These calculated values have been blurred a little, so none is exact

| formula | space group | case | method | remark | binding energy (positive if they attract) (Be_Ga(-1) + S_O(+4) → Be_Ga–S_O(+3)) [eV] |
|---|---|---|---|---|---|
| β-Ga2O3 | C2/m | Be on Ga's site next to S on O's site | approximate HSE06 | S_O(+4) may not be converged; the host may rearrange around S_O(+4) | 3.09 |